Estimates, from a fitted model

# ML-estimated forbidden gap [eV]
CsPt0.3W1.7O6, 2.7
Rb1.4Cs0.6BaNb2Se11, 1.6
Li$_{0.99}$Cu$_{0.01}$ErS$_2$, 3.4
Ho$_2$VZnN$_6$, 1.7
MoSeO, 1.4
K$_2$PtO$_2$, 2.1
O$_{13}$Se$_3$Si$_3$Zn, 5.3
Nd$_3$V$_3$Mn$_3$RuO$_{17}$, 1.6
NaEuHfSe$_4$, 1.2
Zr0.85Hf0.15Se2, 1.0
CeTiTa$_{0.95}$Nb$_{0.05}$O$_6$, 2.4
Pnma CsPbBr2.3Cl0.7, 2.5
Tl$_{0.96}$In$_{0.9}$Sn$_{0.04}$Se$_2$, 1.5
Na$_6$TlGe$_4$, 0.74
Na$_6$Ca$_3$B$_2$Sb$_4$P$_2$, 1.5
Li$_2$Be$_4$Bi$_4$O$_{11}$, 3.1
I$_4$Pd$_3$Cl$_{10}$, 1.4
Ba$_{0.84}$Ca$_{20.16}$Mn$_4$Bi$_{18}$, 0.38
RbTmZnTe$_3$, 1.7
PrBaGe$_2$S$_6$, 2.7
BaNa$_2$GeO$_4$, 4.9
CoKS$_2$, 1.1
Sr3N2, 1.0
Pnma LiEuS, 1.3
I4/mmm Zn$_2$CuP$_2$, 1.1
AgFe(WO$_3$)$_2$, 1.4
In$_{0.92}$Al$_{0.08}$Se, 1.4
AgCs$_2$Se$_4$V, 1.4
K$_3$Ca$_2$Dy$_3$S$_8$, 3.8
HgTeBr$_{0.75}$I$_{0.25}$, 1.9
GaSnZnN3, 1.9
Lu$_{0.36}$Dy$_{0.64}$VO$_4$, 3.6